Properties predicted by machine learning for known or invented materials (not simulated directly)

Task: estimate the ML-r2SCAN+rVV10 result for Ti2AlN(0001) [P6_3/mmc] deposited on MgB7(010) [Imma] (remark: this method failed a lab check).
Answer: separation work 3.31 J/m^2

Q: What does ML-r2SCAN+rVV10 give for a-(Al0.73La0.27)2O3 (remark: a learned potential made the glass)?
A: The mass per unit volume is 4.21 g/cm3.

Q: What does ML-r2SCAN+rVV10 give for La2O3(01-11) [P-3m1] deposited on MgB4(001) [Pnma], fit 2 (remark: this method failed a lab check)?
A: The separation work is 1.60 J/m^2.

Task: estimate the ML-r2SCAN+rVV10 with HSE06 band edges result for the ZrTe2(0001) [P-3m1]/Ba2ZnAs2(110) [Ibam] interface, fit 2 (remark: this method failed a lab check).
Answer: Schottky barrier height for electrons 0.99 eV